Machine-learning estimates, not calculations

Q: What does ML-estimated r2SCAN+rVV10 give for rhombohedral PtTe(0001) on a cubic Mo(110) substrate?
A: The interface separation energy is 2.31 J/m2.

Q: What does ML-estimated r2SCAN+rVV10 give for P-3m1 ZrS2(0001) on I4/mcm RbN3(100)?
A: The interface separation energy is 0.27 J/m2.

Q: What does ML-estimated r2SCAN+rVV10 give for hexagonal LaGa2(10-11) on a tetragonal MgF2(110) substrate (remark: this method failed a lab check: work of separation)?
A: The interface separation energy is 0.62 J/m2.

Task: estimate the ML-estimated r2SCAN+rVV10 result for Pm-3m CuAu3(110) on P-42m AgIn5Se8(001) (remark: this method failed a lab check: work of separation).
Answer: interface separation energy 1.04 J/m2

Task: estimate the ML-estimated r2SCAN+rVV10 result for cubic CoSi(100) on a hexagonal YGa2(10-11) substrate.
Answer: interface separation energy 2.42 J/m2

Task: estimate the ML-estimated r2SCAN+rVV10 result for cubic Na3OCl(110) on a cubic KCl(110) substrate.
Answer: interface separation energy 0.53 J/m2

Task: estimate the ML-estimated r2SCAN+rVV10 result for tetragonal Ni3P(110) on a rhombohedral PdCoO2(0001) substrate.
Answer: interface separation energy 3.88 J/m2

Task: estimate the ML-estimated r2SCAN+rVV10 result for hexagonal AlN(0001)A on a hexagonal CaIn2P2(0001) substrate.
Answer: interface separation energy 2.67 J/m2

Task: estimate the ML-estimated r2SCAN+rVV10 result for Fm-3m Co2FeSi(110) on Cmcm BaPdS2(110) (remark: this method failed a lab check: work of separation).
Answer: interface separation energy 1.67 J/m2

Task: estimate the ML-estimated r2SCAN+rVV10 result for I-43d Y2C3(100) on R-3m LiPb(10-11).
Answer: interface separation energy 1.6 J/m2

Q: What does ML-estimated r2SCAN+rVV10 give for cubic Co2MnSi(110) on a tetragonal SnO2(100) substrate (remark: this method failed a lab check: work of separation)?
A: The interface separation energy is 2.03 J/m2.

Q: What does ML-estimated r2SCAN+rVV10 give for cubic ScPt(110) on a tetragonal AlInAs2(100) [zincblende (110)] substrate (remark: this method failed a lab check: work of separation)?
A: The interface separation energy is 1.92 J/m2.